Output of a DFT surrogate for materials that may not exist (not simulated directly):

## Nb2Pd3Se8 (No. 55), F-for-Se substitution (F_Se)
ML-HSE06 results
remark: further charges may be stable
acceptor ionization energy (1−/0): 1.06 eV

## Sr5Ga6O14 (No. 14), Zn-for-Ga substitution (Zn_Ga)
ML-r2SCAN with HSE06 band edges results
remark: further charges may be stable
acceptor ionization energy (1−/0): 1.52 eV

## aluminium orthophosphate (No. 152), H-for-Al substitution (H_Al)
ML-r2SCAN with HSE06 band edges results
remark: further charges may be stable
acceptor ionization energy (1−/0): 3.54 eV

## ordered Mg0.75Zn0.25O (No. 8), Li-for-Zn substitution (Li_Zn)
ML-DD-RSH-CAM results
remark: further charges may be stable
acceptor ionization energy (1−/0): 2.57 eV